# Approximate values from a learned model (not first-principles results)

Crystal	Symmetry	Functional	Remark	Result
PtTa3C2	P6_3/mmc	ML-r²SCAN	without LO-TO splitting	highest optical phonon frequency at Γ 648 cm^-1
SnMgRb2Te4	Fddd	ML-HSE	-	predicted band gap 1.72 eV
amorphous Al57Si43 oxynitride with 32% N	-	ML-r2SCAN with HSE06's shift	a learned potential made the glass; this method failed a lab check	predicted Tauc band gap 5.25 eV
BaSrZr2S6	Pmc21	ML-r2SCAN+D4	-	bulk elastic modulus 71 GPa